Neural-network predictions for real and hypothetical materials

crystal	symmetry	theory	static dielectric constant ε0
CdTe	No. 148	ML-r2SCAN and r2SCAN+rVV10	11.1